# Predictions of a model fitted to DFT

At the ML-r2SCAN+rVV10 level, a two-layer ScSbSe4 slab (remark: this method failed a lab check) shows a work of separation of 0.293 J/m². According to ML-HSE06 + spin-orbit coupling, the magnesium telluride/MgTe0.625S0.375 heterojunction, pseudomorphic on In0.375Ga0.625Sb(110) (remark: this method failed a lab check) has an electron barrier from the first layer into the second of -0.54 eV. At the ML-r2SCAN+rVV10 level, praseodymium dihydride (110) on a zinc selenide (110) substrate, fit 2 (remark: this method failed a lab check) shows a work of separation of 1.35 J/m². At the ML-DFT (r2SCAN) level, a-SiO2/(Gd,Po)O_x/a-HfO2 (Gd:Po = 75:25 in the interlayer) (remark: a learned potential made the glass; this method failed a lab check; the HfO2 is largely crystalline) shows a threshold shift of -0.723 V. According to ML-DFT (r2SCAN), amorphous SiO2/HfO2 with an oxide layer of 50% V and 50% Ti (remark: a learned potential made the glass; this method failed a lab check; the HfO2 is largely crystalline) has a threshold shift of -0.207 V. According to ML-DFT (r2SCAN), Si2P2H7 (No. 2) (remark: without LO-TO splitting) has a top optical phonon of 2411 cm-1. According to ML-DFT (r2SCAN), LiGdSn (No. 186) has a bulk modulus of 51.9 GPa. According to ML-DFT (PBEsol), FeCoSb9Rh6 (No. 187) has a phonon-limited resistivity at 300 K of 40.3 μΩ cm. At the ML-r2SCAN and r2SCAN+rVV10 level, HgZn3Te4 (Pmn21) shows an electronic permittivity of 8.6. According to ML-r2SCAN+rVV10 with HSE06 band edges, the hexagonal cadmium selenide (0001)A/rhombohedral molybdenum disulfide (0001) heterointerface has a valence offset (film less substrate) of 0.17 eV. At the ML-DD-RSH-CAM level, a Se monovacancy in Ga2RuSiSe2S2 (No. 5) (remark: further charges may be stable) shows a transition level above valence band (0/-1) of 1.47 eV. At the ML-DFT (r2SCAN) level, C and Ti on each other's sites in Ti3C2N (Immm) (charge: 0) shows an energy to exchange two nearby atoms of 12.99 eV.